These calculated values have been blurred a little, so none is exact.

In the case of S for Ge in the film (site 1, with 3 Ge and 1 Si as neighbours) at a contact of amorphous Ti0.50(Si,Ge)0.50 on Si0.5Ge0.5, sample 17, the segregation energy E<sub>seg</sub> from the bulk from approximate r2SCAN (VASP, relaxed) is about -1.69 eV.
In the approximate r2SCAN (VASP, relaxed, force limit: 0.02, k points: 6) description of a-Ti<sub>0.33</sub>(Si,Ge)0.67/Si<sub>0.5</sub>Ge<sub>0.5</sub> (contact sample 4, dopant: Ga on Ge, plane 5, site 3, NN: 1 Ge, 3 Si), the segregation energy E<sub>seg</sub> from the bulk is -0.3 eV.
The approximate r2SCAN (Ansatz, unrelaxed, k points: 4) data give the segregation energy E<sub>seg</sub> from the bulk for B substituting for Si in atomic layer 2 of the interface between amorphous Ti<sub>0.50</sub>Si<sub>0.50</sub> and Si (site 4, coordinated by 1 Ti and 4 Si, sample 7) as -0.15 eV.
Approximate HSE06 + spin-orbit coupling predicts the segregation energy E<sub>seg</sub> from the bulk for Ga_Si at the a-Ti<sub>0.50</sub>(Si,Ge)0.50/Si<sub>0.5</sub>Ge<sub>0.5</sub> contact (sample 3, plane 4, site 1, neighbours: 1 Ge, 3 Si) to be about -0.58 eV.
System: the Sn-doped a-Ni<sub>0.50</sub>(Si,Ge)0.50/Si<sub>0.5</sub>Ge<sub>0.5</sub> contact stack (sample 2, dopant substituted for Ge at site 1 of the amorphous film, local environment of 4 Ni and 2 Si); functional: approximate r2SCAN (VASP, relaxed); segregation energy E<sub>seg</sub> from the bulk: 0.1 eV.
Our approximate HSE06 + spin-orbit coupling estimate of the segregation energy E<sub>seg</sub> from the bulk for Sn for Si in plane 1 (site 1, with 1 Mo and 4 Si as neighbours) at a contact of amorphous Mo0.33Si0.67 on Si, sample 2 is about -0.25 eV.
The predicted segregation energy E<sub>seg</sub> from the bulk for a-Ti<sub>0.50</sub>(Si,Ge)0.50/Si<sub>0.5</sub>Ge<sub>0.5</sub> (contact sample 6, dopant: Sb on Ge, plane 4, site 3, NN: 1 Ge, 3 Si), using approximate HSE06 + spin-orbit coupling, is -0.7 eV.
The approximate r2SCAN (VASP, unrelaxed, k points: 2) result for the segregation energy E<sub>seg</sub> from the bulk of a-Ti<sub>0.50</sub>(Si,Ge)0.50/Si<sub>0.5</sub>Ge<sub>0.5</sub> (contact sample 1, dopant: Ga on Ge, plane 4, site 4, NN: 2 Ge, 2 Si) is about -0.2 eV.
Note that the approximate r2SCAN (VASP, unrelaxed, k points: 4) segregation energy E<sub>seg</sub> from the bulk for P_Si at the a-Ti<sub>0.33</sub>(Si,Ge)0.67/Si<sub>0.5</sub>Ge<sub>0.5</sub> contact (sample 3, plane 3, site 1, neighbours: 1 Ge, 3 Si) is about -0.79 eV.
Note that the approximate r2SCAN (VASP, unrelaxed, k points: 2) segregation energy E<sub>seg</sub> from the bulk for Ga_Si at the a-Ti<sub>0.50</sub>(Si,Ge)0.50/Si<sub>0.5</sub>Ge<sub>0.5</sub> contact (sample 14, plane 4, site 1, neighbours: 2 Ge, 2 Si) is about -0.42 eV.
Estimated segregation energy E<sub>seg</sub> from the bulk for S substituting for Ge in the amorphous layer at the Ti<sub>0.50</sub>(Si,Ge)0.50/Si<sub>0.5</sub>Ge<sub>0.5</sub> interface (site 3, coordinated by 4 Ti and 3 Si, wide sample 3) (approximate r2SCAN (Ansatz, unrelaxed)): about -1.70 eV.
Turning to In substituting for Si in plane 3 (site 4, 4 Si neighbors) at the a-Ti<sub>0.50</sub>Si<sub>0.50</sub>/Si interface, sample 17, the approximate r2SCAN (VASP, relaxed) segregation energy E<sub>seg</sub> from the bulk amounts to -1.54 eV.
The short answer is that the approximate HSE06 + spin-orbit coupling segregation energy E<sub>seg</sub> from the bulk for the As impurity occupying Si site 1 in layer 5 of an amorphous Ti<sub>0.50</sub>(Si,Ge)0.50 contact to Si<sub>0.5</sub>Ge<sub>0.5</sub> (1 Ge and 3 Si neighbors, wide sample 2) is about -0.72 eV.
